Values estimated by a neural network for real and hypothetical materials

crystal, space group, functional, electron effective mass along c [m_e]
TlTmTe2, R-3m, ML-r2SCAN+rVV10, 1.52
orthorhombic V₂Zn₄O₉, "Pbcn, #60", ML-DFT (r2SCAN), 2.9
B13O11ClCuN3, Cmc21, ML-r2SCAN+rVV10, 1.55
trigonal Ag₂ThSb₂, "P-3m1, #164", ML-DFT (r2SCAN), 0.65
rhombohedral Cu₂NaGeO₆, "R3, #146", ML-r2SCAN+U, 4.6
KCrNpS4, Imma, ML-DFT (r2SCAN), 4.9
orthorhombic SrAgRbCl₄, "Imma, #74", ML-r2SCAN+U, 0.48
orthorhombic MgLiAs, "Pnma, #62", ML-DFT (r2SCAN), 0.51
orthorhombic CdRaF₄, "Cmc2₁, #36", ML-DFT (r2SCAN), 0.52
monoclinic ScN₂H₆I₃, "C2/m, #12", ML-r2SCAN+rVV10, 1.77
Y7O5F11, P-3m1, ML-DFT (r2SCAN), 2.29
Rb4Ag2BiP, Amm2, ML-r2SCAN+rVV10, 0.42
FeZrNbO6, P42nm, ML-r2SCAN+U, 6.7
CaMgSi, Pnma, ML-DFT (r2SCAN), 0.66
monoclinic Cr₂CaSe₄, "P2/m, #10", ML-DFT (r2SCAN), 1.03
trigonal Mg₂CaSbAs, "P3m1, #156", ML-r2SCAN+rVV10, 1.32
orthorhombic MoMg₃S₆, "Cmc2₁, #36", ML-DFT (r2SCAN), 1.52
rhombohedral K₂ZrI₆O₁₈, "R-3, #148", ML-DFT (r2SCAN), 2.9
trigonal Ca₃Ge₂S₉H₄, "P31m, #157", ML-r2SCAN+rVV10, 0.63
Mo(OH)2, P-3m1, ML-r2SCAN+U+rVV10, 1.59
orthorhombic PaBe₂N₃, "Immm, #71", ML-DFT (r2SCAN), 1.84
orthorhombic NbLiO₃, "Pmn2₁, #31", ML-DFT (r2SCAN), 1.07
CaAl2O4, P63, ML-DFT (r2SCAN), 0.46
Li2Be2FeH8, Pbam, ML-DFT (r2SCAN), 0.99
hexagonal Cr₃Sr₅O₁₂Br, "P6₃, #173", ML-r2SCAN+U, 8.9
Os4GeSi7, Cc, ML-DFT (r2SCAN), 0.70
CsLiOsF6, P312, ML-DFT (r2SCAN), 39
tetragonal BaSrGe, "P4/nmm, #129", ML-DFT (r2SCAN), 0.53
tetragonal AlMnGaO₄, "P4₁22, #91", ML-r2SCAN+U, 0.38
tetragonal Pt₂CrMnCs₃F₁₅, "I4/mmm, #139", ML-r2SCAN+U, 5.7
tetragonal AlInCu₂S₄, "I-4, #82", ML-DFT (r2SCAN), 0.228
orthorhombic V₂TeO₃F₂, "Pnma, #62", ML-r2SCAN+U, 6.6